Formula & Symmetry & System & Method & Remark & Result \\
\hline
NbWSeS₃ & Pmmn, #59 & - & ML-r²SCAN+rVV10 & - & shear modulus of elasticity 34.9 GPa \\
ordered Mg₀.₈Zn₀.₂O & C2/m, #12 & H interstitial (Hᵢ) & an ML model of the study of a defect (r²SCAN, against HSE06's band edges) & further charges may be stable & formation energy of the defect with the Fermi level at mid-gap, under growth conditions that favour it 2.02 eV \\
Ag₄HgSi₂S₇ & Cc, #9 & Mg substitutional on Ag (MgAg), growth conditions giving the lowest defect formation energy & ML-r²SCAN with HSE06 band edges & further charges may be stable & defect formation energy with EF halfway between the VBM and CBM 0.45 eV \\
Ca7Mg2Sb2Se6 & R-3m & - & ML-r²SCAN+rVV10 & - & E_form -1.87 eV atom⁻¹ \\